According to ML-r²SCAN, rhombohedral InRh₄Ti₃ (R-3m, No. 166) has a shear modulus of 43.3 GPa. At the ML-r2SCAN with HSE06's shift level, amorphous Y53Ta28Si19 oxynitride with 47% N (remark: a learned potential made the glass; this method failed a lab check) shows an estimated Tauc gap of 3.55 eV.